| crystal | method | remark | ΔV_T [V] |
|---|---|---|---|
| amorphous SiO₂/HfO₂ with a mixed-oxide dipole layer (50% Tc, 50% La) | ML-r²SCAN | a learned potential made the glass; this method failed a lab check; the HfO2 is largely crystalline | -0.45 |
| SiO₂/HfO₂ (amorphous, dipole layer: U oxide, cation dose: 10.9×10¹⁴/cm²) | ML-r²SCAN | a learned potential made the glass; this method failed a lab check; the HfO2 is largely crystalline | -0.26 |
| amorphous SiO₂/HfO₂ with a mixed-oxide dipole layer (75% W, 25% Y) | ML-r²SCAN | a learned potential made the glass; this method failed a lab check; the HfO2 is largely crystalline | -0.22 |
| amorphous SiO₂/HfO₂ with a mixed-oxide dipole layer (50% Nd, 50% Dy) | ML-r²SCAN | a learned potential made the glass; this method failed a lab check; the HfO2 is largely crystalline | -0.49 |
| amorphous SiO2/HfO2 with an oxide layer of 75% Yb and 25% Eu | ML-r²SCAN | a learned potential made the glass; this method failed a lab check; the HfO2 is largely crystalline | -0.30 |
| amorphous SiO2/HfO2 with an oxide layer of 75% Nb and 25% Y | ML-r²SCAN | a learned potential made the glass; this method failed a lab check; the HfO2 is largely crystalline | -0.18 |
| amorphous SiO₂/HfO₂ with a mixed-oxide dipole layer (75% Tc, 25% Sr) | ML-r²SCAN | a learned potential made the glass; this method failed a lab check; the HfO2 is largely crystalline | -0.53 |
| amorphous SiO₂/HfO₂ with a mixed-oxide dipole layer (75% Be, 25% Sm) | ML-r²SCAN | a learned potential made the glass; this method failed a lab check; the HfO2 is largely crystalline | -0.11 |
| amorphous SiO₂/HfO₂ with a mixed-oxide dipole layer (50% Po, 50% U) | ML-r²SCAN | a learned potential made the glass; this method failed a lab check; the HfO2 is largely crystalline | -0.69 |
| SiO₂/HfO₂ (amorphous, dipole layer: Bi oxide, cation dose: 10.9×10¹⁴/cm²) | ML-r²SCAN | a learned potential made the glass; this method failed a lab check; the HfO2 is largely crystalline | -0.72 |
| amorphous SiO2/HfO2 with an oxide layer of Po, at 10.9×10¹⁴ cations/cm² | ML-r²SCAN | a learned potential made the glass; this method failed a lab check; the HfO2 is largely crystalline | -0.84 |
| amorphous SiO₂/HfO₂ with a mixed-oxide dipole layer (75% Al, 25% Ge) | ML-r²SCAN | a learned potential made the glass; this method failed a lab check; the HfO2 is largely crystalline | 0.18 |
| amorphous SiO₂/HfO₂ with a mixed-oxide dipole layer (75% Ba, 25% Ge) | ML-r²SCAN | a learned potential made the glass; this method failed a lab check; the HfO2 is largely crystalline | -1.13 |
| amorphous SiO₂/HfO₂ with a mixed-oxide dipole layer (75% V, 25% Yb) | ML-r²SCAN | a learned potential made the glass; this method failed a lab check; the HfO2 is largely crystalline | -0.15 |
| amorphous SiO₂/HfO₂ stack with an oxide layer whose cations are 50% magnesium and 50% thulium at a combined areal density of 3.6×10¹⁴ cm⁻² | ML-r²SCAN | a learned potential made the glass; this method failed a lab check; the HfO2 is largely crystalline | -0.29 |
| amorphous SiO2/HfO2 with an oxide layer of 75% Al and 25% Tl | ML-r²SCAN | a learned potential made the glass; this method failed a lab check; the HfO2 is largely crystalline | -0.31 |
| amorphous SiO₂/HfO₂ with a mixed-oxide dipole layer (50% Lu, 50% Nb) | ML-r²SCAN | a learned potential made the glass; this method failed a lab check; the HfO2 is largely crystalline | -0.07 |
| amorphous SiO₂/HfO₂ with a mixed-oxide dipole layer (75% Sr, 25% In) | ML-r²SCAN | a learned potential made the glass; this method failed a lab check; the HfO2 is largely crystalline | -0.98 |
| amorphous SiO₂/HfO₂ with a mixed-oxide dipole layer (75% Pr, 25% Ga) | ML-r²SCAN | a learned potential made the glass; this method failed a lab check; the HfO2 is largely crystalline | -0.49 |
| amorphous SiO₂/HfO₂ with a mixed-oxide dipole layer (75% Nb, 25% Na) | ML-r²SCAN | a learned potential made the glass; this method failed a lab check; the HfO2 is largely crystalline | -0.65 |
| amorphous SiO₂/HfO₂ with a mixed-oxide dipole layer (75% Po, 25% Sc) | ML-r²SCAN | a learned potential made the glass; this method failed a lab check; the HfO2 is largely crystalline | -0.78 |
| amorphous SiO₂/HfO₂ with a mixed-oxide dipole layer (75% Pm, 25% B) | ML-r²SCAN | a learned potential made the glass; this method failed a lab check; the HfO2 is largely crystalline | -0.45 |
| amorphous SiO₂/HfO₂ with a mixed-oxide dipole layer (75% Ge, 25% Y) | ML-r²SCAN | a learned potential made the glass; this method failed a lab check; the HfO2 is largely crystalline | -0.12 |
| amorphous SiO₂/HfO₂ with a mixed-oxide dipole layer (75% B, 25% Ge) | ML-r²SCAN | a learned potential made the glass; this method failed a lab check; the HfO2 is largely crystalline | -0.15 |
| amorphous SiO2/HfO2 with an oxide layer of 75% Pr and 25% Hg | ML-r²SCAN | a learned potential made the glass; this method failed a lab check; the HfO2 is largely crystalline | -0.78 |
| amorphous SiO₂/HfO₂ with a mixed-oxide dipole layer (75% Sn, 25% W) | ML-r²SCAN | a learned potential made the glass; this method failed a lab check; the HfO2 is largely crystalline | -0.13 |
| amorphous SiO₂/HfO₂ with a mixed-oxide dipole layer (75% Po, 25% Ho) | ML-r²SCAN | a learned potential made the glass; this method failed a lab check; the HfO2 is largely crystalline | -0.78 |
| amorphous SiO2/HfO2 with an oxide layer of 75% Po and 25% Mg | ML-r²SCAN | a learned potential made the glass; this method failed a lab check; the HfO2 is largely crystalline | -0.78 |
| SiO₂/HfO₂ (amorphous, dipole layer: Ti oxide) | ML-r²SCAN | a learned potential made the glass; this method failed a lab check; the HfO2 is largely crystalline | -0.09 |
| SiO₂/HfO₂ (amorphous, dipole layer: Ga oxide, cation dose: 3.6×10¹⁴/cm²) | ML-r²SCAN | a learned potential made the glass; this method failed a lab check; the HfO2 is largely crystalline | 0.13 |
| amorphous SiO2/HfO2 with an oxide layer of 50% Lu and 50% Te | ML-r²SCAN | a learned potential made the glass; this method failed a lab check; the HfO2 is largely crystalline | -0.44 |
| amorphous SiO2/HfO2 with an oxide layer of 75% Lu and 25% Tc | ML-r²SCAN | a learned potential made the glass; this method failed a lab check; the HfO2 is largely crystalline | -0.22 |